Surrogate-model predictions

At the surrogate DFT-HSE06 level, the (Li_{Hf}–O_{Hf}) defect complex in polar orthorhombic hafnium oxide [#29] (remark: shallow levels aren't counted) shows a transition level below conduction band (0/-1) of 4.61 eV.